Within ML-r2SCAN meta-GGA, the (10-10) surface of LiSrSb [P63/mmc] is found to have an ionization potential of 3.3 eV.
silicon scandium strontium oxynitride glass (Si0.89Sc0.07Sr0.04O0.983N0.628) was studied in an ML model of a learned potential, where its density equals 2.8 g/cm³.
Nb3Co20B6 [Fm-3m] was studied in ML-r2SCAN, quasi-harmonic to first order, where its mean linear thermal expansion at 300 K by r2SCAN equals 10 10⁻⁶/K.
Ta on GaN(000-1) was studied in ML-r2SCAN meta-GGA, where its interface energy equals -0.3 J/m².
Rb2GeOSeS [C2/m, #12] was studied in ML-r2SCAN meta-GGA, where its electronic permittivity by r2SCAN equals 3.2.
Within ML-r2SCAN0, KCaLaO3 [P2/m, #10] is found to have an electronic permittivity of 3.1.
Within ML-r2SCAN+rVV10, TiN(001) (rock salt type) with an Al(111) overlayer (remark: this method failed a lab check) is found to have a work of separation of 1.4 J/m².
Within an ML model of a dielectric-dependent hybrid+SOC, a K0.5Na0.5TaO3/SrTiO3 heterostructure, strained to YAl0.25Lu0.75O3 (001) (remark: this method failed a lab check) is found to have an electron barrier from the first layer into the second of -0.1 eV.
Within ML-r2SCAN+rVV10 with HSE06 band edges, F-43m CdSe(111)A deposited on P4_2/mnm SnO2(100), lattice match 2 is found to have a valence offset (film less substrate) of 2.5 eV.
P6_3/mmc C(0001) deposited on Fm-3m SrO(100) was studied in ML-r2SCAN+rVV10 with HSE06 band edges (remark: this method failed a lab check), where its electron barrier equals 4.0 eV.
the Pm-3m BaMoO3(100)/I-42d CuGaS2(101) interface was studied in ML-r2SCAN+rVV10 (remark: this method failed a lab check), where its work of separation equals 1.0 J/m².
largely disordered RuTl on amorphous Al2O3 was studied in ML-r2SCAN meta-GGA (remark: a learned potential made the glass), where its unrelaxed work of separation equals 0.6 J/m².
Within ML-r2SCAN meta-GGA, BaYCo2 [Amm2, #38] is found to have a shear modulus of 16 GPa.
Within ML-r2SCAN+rVV10, B0.49Si0.27Al0.24O1.64 glass (remark: a learned potential made the glass) is found to have a Young's modulus of 50 GPa.
Within ML-HSE06+SOC, a ZnCdSe (Zn content 31.25%)/InGaP (In content 75%) heterostructure, strained to Hg0.625Mg0.375S (001) (remark: this method failed a lab check) is found to have a hole barrier from the first layer into the second of -0.3 eV.
Within ML-r2SCAN+rVV10, the Fm-3m DyH2(111)/Pm-3m ZrIr3(100) interface (remark: this method failed a lab check) is found to have a work of separation of 3.7 J/m².
Within ML-r2SCAN with HSE06 band edges, TaAl3 on SiGe(001) (remark: this method failed a lab check) is found to have an electron barrier of 0.6 eV.
The point defect H_i in AgZn2InS4 [I-42m, #121] (growth conditions giving the lowest defect formation energy) was studied in ML-r2SCAN with HSE06 band edges (remark: further charges may be stable), where its formation energy with Fermi level in mid gap equals 1.3 eV.
a ZnCdSe (Zn content 62.5%)/Hg0.0625Cd0.375Mg0.5625S heterostructure, strained to InP (001) was studied in ML-HSE06+SOC (remark: this method failed a lab check), where its electron barrier from the first layer into the second equals 0.2 eV.
A (201) slab of silver tellurate [Pbam, #55] was studied in ML-r2SCAN meta-GGA, where its work function equals 5.8 eV.
A (121) slab of GeNb4 [I4/m, #87] was studied in ML-r2SCAN meta-GGA, where its work function equals 4.4 eV.
Within ML-HSE06 hybrid DFT, RaP [C2/m, #12] is found to have a predicted band gap of 0.9 eV.
RbNi4Sb2 [R-3m, #166] was studied in ML-r2SCAN meta-GGA, where its bulk modulus equals 60 GPa.
Within ML-r2SCAN meta-GGA, La3PdZn3Si2 [P-62m, #189] is found to have a resistivity at 300 K of 124 μΩ cm.
Te0.48As0.41Si0.11 glass was studied in ML-r2SCAN+D3 (remark: a learned potential made the glass), where its formation energy equals 0.1 eV/atom.
C7H9FO3 [R-3, #148] was studied in ML-r2SCAN+rVV10, where its bulk modulus equals 13 GPa.
amorphous Ge49S34Te17 was studied in ML-r2SCAN with HSE06's shift (remark: a learned potential made the glass; this method failed a lab check), where its predicted Tauc gap equals 0.7 eV.
K9Al2Fe3Te11S6 [P2_1/c, #14] was studied in ML-r2SCAN+rVV10, where its bulk modulus equals 20 GPa.
Within ML-r2SCAN meta-GGA, a (101) slab of lanthanum copper oxysulfide [P4/nmm, #129] (from the bulk band edges) is found to have an ionization potential of 3.8 eV.
Within an ML model of the study of adsorption in HSE06 (starting from r2SCAN+rVV10's structures), the (10-10) surface of CsYTe2 [P63/mmc] is found to have an adsorption energy of CO by HSE06 of -0.4 eV.
Within ML-r2SCAN+rVV10, C14H14N4S2 [P21/c] is found to have a mean electron effective mass of 5 electron masses.
A (116) slab of Ta4ReZn2 [I4/mmm, #139] was studied in ML-r2SCAN meta-GGA, where its surface energy equals 2.5 J/m².